Calculated results with some random noise added

HfO2 (Pca21), As atom at an interstitial site with charge -1, polar orthorhombic by approximate r2SCAN => migration barrier (along [1 0 0]) 0.11 eV
GeO2, H(i) [+1], α-quartz by approximate r2SCAN => diffusion barrier (in all three dimensions) 0.37 eV
La2O3 (P-3m1), Y(La) diffusing via V(La), q = -3, hexagonal by approximate r2SCAN => rate-limiting migration barrier (within the (0 0 1) plane) 1.87 eV
LaAlO3 (R-3c), interstitial platinum diffusion, rhombohedral, charge +2 by approximate r2SCAN => migration enthalpy (in all three dimensions) 3.57 eV
WSe2, interstitial Be atom in the +2 charge state, bulk 2H by approximate HSE06 => migration barrier (within the (0 0 1) plane) 1.19 eV
rock-salt MgO, vacancy-mediated Ca_Mg (V_Mg partner) with charge -2 by approximate HSE06 => diffusion barrier (in all three dimensions) 2.2 eV
TaC (Fm-3m), vacancy-mediated Pt diffusion, rock-salt, on Ta's site, paired with a vacancy of Ta by approximate r2SCAN (remark: The search reached its limit of time before it had tried every likely hop, so a lower path is likelier than usual; The lowest form has the vacancy as far from the guest as the definition allows, so they may repel, and be kept together only by the definition) => migration barrier (in all three dimensions) 3.93 eV
rhombohedral LiTaO3, S_O with a neighbouring V_O in charge state +2 by approximate r2SCAN (remark: The lowest form's or the saddle's largest moves, in the smaller cell and then in HSE06, add up to over 0.8 Å, so HSE06's value is less sure) => hopping barrier for long-range diffusion (within the (0 0 1) plane) 1.33 eV
α-Al2O3, Sb_int carrying total charge +5 by approximate r2SCAN (remark: In r2SCAN a form with the displaced host atom further from the guest, or the host further rearranged, lies up to 0.7 eV below the lowest compact form) => migration energy (in all three dimensions) 4.75 eV
hafnon, HfSiO4, mobile interstitial Ti, q = +4 by approximate r2SCAN (remark: r2SCAN's barrier changed by +0.55 eV from the smaller supercell to the larger, so it may not be converged in the cell's size) => hopping barrier for long-range diffusion (along [0 0 1]) 1.5 eV
Pt, vacancy-assisted Pd on Pt sites (with V_Pt), fcc by approximate r2SCAN => migration energy (in all three dimensions) 1.13 eV
HfZrO4, Ag interstitial [+2], ordered ferroelectric, unpaired electrons: 1 by approximate HSE06 => rate-limiting migration barrier (along [1 0 0]) 1.44 eV
garnet Y3Al5O12, Ru atom at an interstitial site carrying total charge +4, unpaired electrons: 2 by approximate HSE06 (remark: In r2SCAN a form with the displaced host atom further from the guest, or the host further rearranged, lies up to 0.2 eV below the lowest compact form) => long-range migration barrier (in all three dimensions) 1.92 eV
cubic BN, Ru_int(+1), unpaired electrons: 1 by approximate r2SCAN => activation energy for migration (in all three dimensions) 2.02 eV
ZnS (F-43m), Ti migration by the vacancy mechanism, zinc-blende, on Zn's site, paired with a vacancy of Zn, charge 0 by approximate HSE06 => migration energy (in all three dimensions) 0.96 eV
In2O3 (Ia-3), vanadium migration by the interstitial mechanism, bixbyite, charge +3, unpaired electrons: 2 by approximate DFT (r2SCAN) => ΔE$_{m}$ for 3D migration 1.58 eV
fcc Ni, interstitial He atom by approximate r2SCAN => long-range migration barrier (in all three dimensions) 0.12 eV
zinc-blende ZnTe, Zn-site Cu with an adjacent Zn vacancy, q = -2, unpaired electrons: 1 by approximate HSE06 (remark: At the lowest form or the saddle a carrier is only weakly bound, and spreads over much of the supercell) => hopping barrier for long-range diffusion (in all three dimensions) 1.2 eV
GaAs, interstitial Al atoms in charge state +3, zinc-blende by approximate r2SCAN => migration barrier (in all three dimensions) 1.08 eV
Si2N2O, Ge in interstitial configuration in charge state +2, orthorhombic by approximate HSE06 => diffusion barrier (along [0 0 1]) 0.64 eV
TaN, Ge(Ta) diffusing via V(Ta), WC-type by approximate r2SCAN => activation energy for migration (within the (0 0 1) plane) 3.6 eV
BeO (P63mc), interstitial boron diffusion, wurtzite, charge -1 by approximate r2SCAN => migration enthalpy (within the (0 0 1) plane) 0.64 eV
zinc-blende GaP, +1 state of Co_int, unpaired electrons: 2 by approximate r2SCAN => long-range migration barrier (in all three dimensions) 0.7 eV
zinc-blende GaSb, diffusing Mg interstitials in the +2 charge state by approximate r2SCAN => migration barrier (in all three dimensions) 0.38 eV